Properties predicted by machine learning for real and hypothetical materials

With ML-r2SCAN+rVV10, we obtain for a Ge2 Li1 O6 Y1(1 0 0) slab (space group Pbca) a specific surface energy of 1.16 J m-2.
With ML-r2SCAN+rVV10 with HSE06 band edges, we obtain for Pna21 LiB3O5(100) on I-42m Cu2CdSiTe4(001) a ΔEv (film relative to the substrate) of -5.26 eV.
With ML-r2SCAN+rVV10, we obtain for the (110) surface of Ba2TiGeO6 (space group Pm-3m) a specific surface energy of 1.25 J m-2.
Calculations on Na2 O4 Ru1 (space group Fddd) with ML-r2SCAN yield a predicted band gap of 1.14 eV.
With ML-r2SCAN+rVV10, we obtain for H3 N1 O7 P2 Si1 (space group P3) a ΔHf of -1.94 eV/atom.
Calculations on Ge2 Hg1 O7 Sn2 (space group P-1) with ML-HSE06 (remark: without LO-TO splitting) yield a maximum zone-center phonon frequency (no LO-TO splitting) of 876 cm⁻¹.
With ML-r2SCAN, we obtain for Gd2 H2 O1 S1 Se2 (space group P-1) a static εr of 14.2.
With ML-r2SCAN+U, we obtain for Am2 Ba1 O7 Ti2 (space group I4/mmm) a ΔHf of -3.35 eV/atom.
Calculations on Al2 Ce1 Ni5 (space group I4/mmm) with ML-r2SCAN yield a predicted band gap of 0.00 eV.
With ML-r2SCAN+rVV10, we obtain for a bilayer of MoC2N2S2 (remark: this method failed a lab check) a reversible work of separation per unit interface area of 0.237 J m-2.
Calculations on a neodymium aluminate(1 1 2) slab (space group Pnma) with ML-r2SCAN (remark: 4f levels left out) yield an ionisation energy of 6.60 eV.
With ML-HSE06, we obtain for Cl2 O4 Pb2 Se1 (space group C2/c) an electronic contribution to the dielectric constant of 4.01.
Calculations on Cl6 Os1 Sr1 (space group C2/c) with ML-HSE06 yield a predicted band gap of 1.74 eV.
Calculations on FeGeTe3 (space group R-3) with ML-r2SCAN+rVV10 (remark: without LO-TO splitting) yield a maximum zone-center phonon frequency (no LO-TO splitting) of 280 cm⁻¹.
Calculations on the neutral v(Ta) defect in O25 Ta3 V7 (space group P4/n) (Ta-rich conditions) with ML-r2SCAN yield a defect formation energy of 14.62 eV.
Calculations on Rb2HgO2(001) on top of CuInSe2(110) with ML-r2SCAN+rVV10 (remark: this method failed a lab check) yield a work of separation (WoS) of 0.21 J m-2.
Calculations on a Ba2 Mo2 O7 Zn1(1 0 0) slab (space group P-421m) (from the bulk band edges) with ML-HSE06 yield an ionisation energy of 4.35 eV.
With ML-r2SCAN with HSE06 band edges, we obtain for ScZn deposited on Ga2AsP(110) (remark: this method failed a lab check) a Schottky barrier to the conduction band of 0.84 eV.
Calculations on glassy Ge8Sb11Te26Se55 (at.%) with an ML model of a learned potential yield a volumetric mass density of 4.88 g cm⁻³.
With ML-r2SCAN+rVV10, we obtain for glassy Ga42Ag11Te47 (at.%) (remark: a learned potential made the glass) an energy of formation of -0.22 eV/atom.
With ML-r2SCAN+rVV10 with HSE06 band edges, we obtain for Sn(100) on KCl(110) (rock salt structure) a Schottky barrier to the conduction band of 2.94 eV.
With ML-r2SCAN+rVV10, we obtain for a B3 Ni7(10-13) slab (space group P63mc) a specific surface energy of 2.82 J m-2.
With ML-r2SCAN, we obtain for a-Al71Nb17Co12 (at.%) (remark: a learned potential made the glass) an energy of formation of -0.12 eV/atom.
With ML-r2SCAN+rVV10 with HSE06 band edges, we obtain for the Cu(Cd) defect in ordered Mg0.25Cd0.25Zn0.5Se (space group I-42m) (in the growth regime where the defect forms most readily) (remark: further charges may be stable) a defect formation enthalpy with the Fermi energy at midgap of 0.34 eV.
With ML-r2SCAN, we obtain for Co7 Mn3 Si2 (space group Immm) a ΔHf of -0.29 eV/atom.
Calculations on Ag1 Al2 Co1 Te4 (space group I-4) (calculated at 300 K) with ML-r2SCAN+rVV10 yield a κL (isotopically pure) of 3.6 W m⁻¹ K⁻¹.
Calculations on Ag1 Cs2 Sb1 (space group Cmcm) with ML-HSE06 yield an electronic contribution to the dielectric constant of 6.18.
With ML-r2SCAN+rVV10, we obtain for glassy Hf0.51Lu0.39Si0.1O0.775N0.687 (remark: a learned potential made the glass) an energy of formation of -2.70 eV/atom.
With ML-r2SCAN, we obtain for BaAgF5 (space group P-1) an effective mass (holes) of 4.0 m0.
With ML-HSE06, we obtain for Cs1 Ga2 In2 Sb7 (space group P21/m) an electronic contribution to the dielectric constant of 13.3.
With ML-r2SCAN, we obtain for La12In9GaSn2 (space group P-3m1) a B0 of 50.0 GPa.
Calculations on Hg1 P3 Si21 Zn3 (space group P63/mmc) with ML-HSE06 yield a predicted band gap of 0.05 eV.